A fitted model's guesses for possibly hypothetical materials:

We ran ML-r2SCAN on GaPdPt2 [Fmmm] (remark: probably metallic, and in good metals electrons carry most of the heat) and found that its theoretical minimum κ_L is 0.725 W/m·K.
We ran ML-r2SCAN on F3Nb2Ni2S3 [P-4] (remark: probably metallic, and in good metals electrons carry most of the heat) and found that its theoretical minimum κ_L is 0.88 W/m·K.
We ran ML-r2SCAN on Au2Cu3Zn2 [C2/m] (remark: probably metallic, and in good metals electrons carry most of the heat) and found that its theoretical minimum κ_L is 0.685 W/m·K.
When CoGe3Pd6RuSc7 [I422] is calculated with ML-r2SCAN (remark: probably metallic, and in good metals electrons carry most of the heat), the theoretical minimum κ_L is 0.89 W/m·K.
We ran ML-r2SCAN on C2CrTa2 [P4/mbm] (remark: probably metallic, and in good metals electrons carry most of the heat) and found that its theoretical minimum κ_L is 1.54 W/m·K.
We ran ML-r2SCAN on CN2V3 [Immm] (remark: probably metallic, and in good metals electrons carry most of the heat) and found that its theoretical minimum κ_L is 2.78 W/m·K.
When Al7Ca5GaIr14 [Pmn21] is calculated with ML-r2SCAN (remark: probably metallic, and in good metals electrons carry most of the heat), the theoretical minimum κ_L is 0.83 W/m·K.
When O8Se3Ti [Ia-3] is calculated with ML-r2SCAN, the theoretical minimum κ_L is 0.96 W/m·K.
When Rb2CO3 [C2/m] is calculated with ML-r2SCAN+rVV10, the theoretical minimum κ_L is 0.598 W/m·K.
We ran ML-r2SCAN on Ag3O12SeTi4 [Im-3] (remark: probably metallic, and in good metals electrons carry most of the heat) and found that its theoretical minimum κ_L is 1.77 W/m·K.
We ran ML-r2SCAN+rVV10 on Ba2CaSb2 [Ibam] and found that its theoretical minimum κ_L is 0.312 W/m·K.
When BaNb4O9 [P2/c] is calculated with ML-r2SCAN+U, the theoretical minimum κ_L is 1.25 W/m·K.